Output of a DFT surrogate for materials that may not exist

ML-r²SCAN+rVV10 with HSE06 band edges gives monoclinic CuNbO3(110) deposited on rhombohedral ZnGeO3(0001) a valence offset (film less substrate) of 1.47 eV.